At the ML model of the study of adsorption in HSE06 (starting from r²SCAN's structures) level, a (012)-oriented V₂Fe₃Pd₃ surface (No. 47) shows an adsorption energy of O by HSE06 of -1.56 eV.
At the ML-DFT (r2SCAN) level, a (010)-oriented SrSiN₂ surface (No. 64) shows an adsorption energy of CH3 by r2SCAN of 1.15 eV.
At the ML model of the study of adsorption in HSE06 (starting from r²SCAN's structures) level, a (101̄2)-oriented ZrPd₃ surface (No. 194) shows an adsorption energy of S by HSE06 of -1.98 eV.
At the ML-DFT (r2SCAN) level, a (102)-oriented ZnGa₂SiAs₄ surface (No. 121) shows an adsorption energy of F by r2SCAN of -0.88 eV.
At the ML-DFT (r2SCAN) level, the (110) surface of Ti2V3 (P4/m) shows an adsorption energy of N by r2SCAN of -3.28 eV.
At the ML-RPBE level, a (110)-oriented Y₂Ge surface (No. 140) shows an adsorption energy of H by RPBE of -0.80 eV.
According to ML-DFT (r2SCAN), the (111) surface of CuTi2S4 (Fd-3m) has an adsorption energy of O by r2SCAN of -0.76 eV.
According to ML-RPBE, a (202̄1)-oriented BaAg₃Zn₂ surface (No. 191) has an adsorption energy of S by RPBE of -1.74 eV.
According to an ML model of the study of adsorption in HSE06+D4 (starting from r²SCAN's structures), a (021)-oriented LiFe₃ surface (No. 65) has an adsorption energy of CO by HSE06+D4 of -2.29 eV.
At the ML model of the study of adsorption in HSE06+D4 (starting from r²SCAN's structures) level, a (011)-oriented BaCu(SO₄)₂ surface (No. 2) shows an adsorption energy of CH3 by HSE06+D4 of 1.00 eV.
At the ML-RPBE level, a (110)-oriented Mg₅SiSb₂ surface (No. 119) shows an adsorption energy of S by RPBE of -1.21 eV.
At the ML-DFT (r2SCAN) level, a (133)-oriented Ti₆Co₅ surface (No. 65) shows an adsorption energy of CO by r2SCAN of -3.09 eV.